{"formula": "IrTe6Br3", "sg": "R-3c, #167", "xc": "ML-r²SCAN+rVV10", "average lattice thermal conductivity κL at 300 K without isotope scattering (Boltzmann transport equation, r2SCAN) [W/(m K)]": 1.1}
{"formula": "Dy(SeO3)Cl", "sg": "Pnma", "case": "at 300 K", "xc": "ML-r2SCAN", "κ_lat without phonon-isotope scattering [W/(m K)]": 2.1}
{"formula": "FeAs2O4", "sg": "P4_2/mbc, #135", "case": "calculated at 300 K", "xc": "ML-r2SCAN", "κ_lat without phonon-isotope scattering [W/(m K)]": 4}
{"formula": "Er2(SiO3)3", "sg": "P-1, #2", "case": "calculated at 300 K", "xc": "ML-r2SCAN", "κ_lat without phonon-isotope scattering [W/(m K)]": 4}